## RbNa3H8Cl12 (C2/c)
ML-r2SCAN+D4 results
remark: without LO-TO splitting
ω_max(Γ): 2253 cm-1

## Sc2MnAg2H6Au2F8 (P-1, No. 2)
ML-r2SCAN+U results
remark: without LO-TO splitting
ω_max(Γ): 2266 cm-1

## TaON (P21/c)
ML-DFT (r2SCAN) results
remark: without LO-TO splitting
ω_max(Γ): 843 cm-1

## Cd2GaAgSnTe6 (Cm)
ML-r2SCAN+rVV10 results
remark: without LO-TO splitting
ω_max(Γ): 208 cm-1

## Al4TiN4 (I4/m, No. 87)
ML-DFT (r2SCAN) results
remark: without LO-TO splitting
ω_max(Γ): 719 cm-1

## Sm3BiO6 (Cmcm, No. 63)
ML-hybrid DFT (HSE06) results
remark: without LO-TO splitting
ω_max(Γ): 612 cm-1

## Na2AgSn2 (I4_1/amd, No. 141)
ML-DFT (r2SCAN) results
remark: without LO-TO splitting
ω_max(Γ): 195 cm-1

## SrNi2FeH8 (P-3m1, No. 164)
ML-DFT (r2SCAN) results
remark: without LO-TO splitting
ω_max(Γ): 1887 cm-1